Estimated by a model fitted to DFT

Q: What does ML-predicted hybrid DFT (HSE06) give for the Ba_Al–Cl_i complex in α-Al2O3 (space group R-3c) (remark: shallow levels aren't counted)?
A: The triple donor level (+3/+2) above Ev is 0.11 eV.

Task: estimate the ML-hybrid DFT (HSE06) result for the Co_C–N_i complex in diamond (C).
Answer: E_bind for Co_C• + N_i• → (Co_C–N_i)•• (energy released on pairing) 1.43 eV